Surrogate-model predictions

Q: What does ML-estimated r2SCAN+rVV10 give for RuSe2(100) with an Au(111) overlayer (remark: this method failed a lab check: work of separation)?
A: The work per unit area to separate the interface into two free surfaces is 1.18 J/m².

Q: What does ML-estimated r2SCAN+rVV10 give for ScSi(111) with a Ni(100) overlayer?
A: The work per unit area to separate the interface into two free surfaces is 3.75 J/m².

Task: estimate the ML-estimated r2SCAN+rVV10 result for TaON(100) with a MgPdF6(01-12) overlayer.
Answer: work per unit area to separate the interface into two free surfaces 1.4 J/m²

Q: What does ML-estimated r2SCAN+rVV10 give for Ba4Sb2O(001) with an AlGaN2(100) [wurtzite (11-20)] overlayer?
A: The work per unit area to separate the interface into two free surfaces is 1.03 J/m².

Task: estimate the ML-estimated r2SCAN+rVV10 result for Sb2Se3(100) with a CaAg(010) overlayer (remark: this method failed a lab check: work of separation).
Answer: work per unit area to separate the interface into two free surfaces 1.49 J/m²

Q: What does ML-estimated r2SCAN+rVV10 give for RbTmO2(0001) with a V3B4(110) overlayer (remark: this method failed a lab check: work of separation)?
A: The work per unit area to separate the interface into two free surfaces is 0.48 J/m².

Q: What does ML-estimated r2SCAN+rVV10 give for DyH2(110) with a ZrSi(010) overlayer?
A: The work per unit area to separate the interface into two free surfaces is 1.65 J/m².

Task: estimate the ML-estimated r2SCAN+rVV10 result for Fe(100) with a TiSi2(001) (Cmcm) overlayer.
Answer: work per unit area to separate the interface into two free surfaces 4.77 J/m²

Q: What does ML-estimated r2SCAN+rVV10 give for NbGa3(001) with a Mg(10-10) overlayer?
A: The work per unit area to separate the interface into two free surfaces is 2.23 J/m².

Task: estimate the ML-estimated r2SCAN+rVV10 result for BaPbO3(001) with a Na2Se(110) overlayer.
Answer: work per unit area to separate the interface into two free surfaces 0.99 J/m²

Q: What does ML-estimated r2SCAN+rVV10 give for Co2MnGa(100) with a ScRh3(100) overlayer?
A: The work per unit area to separate the interface into two free surfaces is 6.06 J/m².

Task: estimate the ML-estimated r2SCAN+rVV10 result for C2/m Ni3Sn4(001) on P63/mmc NiSb(10-11).
Answer: work per unit area to separate the interface into two free surfaces 2.96 J/m²

Q: What does ML-estimated r2SCAN+rVV10 give for P42/mnm TaO2(110) on Cmc21 Ag5SbS4(110) (remark: this method failed a lab check: work of separation)?
A: The work per unit area to separate the interface into two free surfaces is 1.03 J/m².

Task: estimate the ML-estimated r2SCAN+rVV10 result for C2/m Ga2O3(100) on I4/mmm Ca4Bi2O(001).
Answer: work per unit area to separate the interface into two free surfaces 0.68 J/m²

Task: estimate the ML-estimated r2SCAN+rVV10 result for WSe2(0001) with an YPt3(110) overlayer (remark: this method failed a lab check: work of separation).
Answer: work per unit area to separate the interface into two free surfaces 1.46 J/m²

Q: What does ML-estimated r2SCAN+rVV10 give for Ag3Sn(001) with a Ta2Ni(211) overlayer?
A: The work per unit area to separate the interface into two free surfaces is 3.03 J/m².